# Predictions of a model fitted to DFT for materials that may not exist

## NaInO2 (F-43m, #216)
ML-r2SCAN results
hole density of states mass: 16 m_e

## Cs2RbIrCl6 (Fm-3m, #225)
ML-r²SCAN+rVV10 results
hole density of states mass: 19 m_e